# Approximate values from a learned model (not calculations)

| compound | symmetry | case | theory | remark | result |
|---|---|---|---|---|---|
| Ru(0001) on TiO2(001) (brookite structure) | - | - | ML-r²SCAN+rVV10 | this method failed a lab check | interfacial cleavage energy 1.59 J/m^2 |
| CuCl(110) on a P(010) substrate | - | - | ML-r²SCAN+rVV10 | this method failed a lab check | work of separation (WoS) 0.35 J/m^2 |
| Cu3Al4O8 (copper aluminum oxide) | P-1, #2 | (001) surface | ML-r²SCAN+U | - | ionization energy 5.48 eV |
| ScW on amorphous ZrO2 with 4.5 O/nm² between them | - | - | ML-r2SCAN meta-GGA | a learned potential made the glass; this method failed a lab check | eWF 3.52 eV |
| 2L-LuPS4 | - | - | ML-r²SCAN+rVV10 | this method failed a lab check | reversible work of separation per unit interface area 0.228 J/m^2 |
| a-Al2O3–crystalline TaW interface | - | - | ML-r2SCAN meta-GGA | a learned potential made the glass; this method failed a lab check | eWF 4.17 eV |
| Zn(0001)–CaF2(111) (fluorite type) interface | - | - | ML-r²SCAN+rVV10 | this method failed a lab check | interfacial cleavage energy 0.33 J/m^2 |
| GdSi on α-Ga2O3(0001) | - | - | ML-r2SCAN meta-GGA | - | interfacial energy -4.51 J/m^2 |
| Sc2MoS6 | P42/mnm | (110) surface | ML-RPBE | - | RPBE ΔE_ads(*H) -0.26 eV |
| LuHf3Be4Ge4 (lutetium hafnium beryllium germanide) | Fmm2, #42 | (111) surface | ML-r2SCAN meta-GGA | - | surface energy σ 1.79 J/m^2 |
| amorphous As37Sb15Ge8Se28Te12 | - | - | ML-r²SCAN+D3 | a learned potential made the glass | predicted bandgap energy with band tails omitted 1.30 eV |
| intermetallic NbInSn | Cmce, #64 | - | ML-r2SCAN meta-GGA | - | electron-phonon resistivity at 300 K 40.1 micro-ohm cm |
| AsPt2Se | P-6m2, #187 | - | ML-r2SCAN meta-GGA | - | E_form -0.22 eV/atom |
| Sc3Ni2Rh | P4/mmm | - | ML-r2SCAN meta-GGA | - | E_form -0.67 eV/atom |
| BaSr2MgSi2O8 | P-3m1 | Mo on Mg's site | ML-r²SCAN with HSE06 band edges | further charges may be stable | (+1/0) CTL above the VBM 4.06 eV |
| Pd5ZrP (palladium zirconium phosphide) | P4/mmm, #123 | - | ML-r2SCAN meta-GGA | - | plasma frequency 3.06 eV |